Estimated by a model fitted to DFT

Compound  Case  Method  Result
m-HfO2  substitutional nitrogen impurity at the oxygen site next to a substitutional nitrogen impurity at the oxygen site  estimated HSE06 hybrid DFT  binding energy (positive if they attract) (N_O(-1) + N_O(-1) → N_O–N_O(-2)) -0.29 eV
4H-SiC  substitutional aluminum impurity at the silicon site next to nitrogen in an interstitial position  ML-predicted HSE06 hybrid DFT  binding energy (positive if they attract) (Al_Si(0) + N_i(+2) → Al_Si–N_i(+2)) 1.42 eV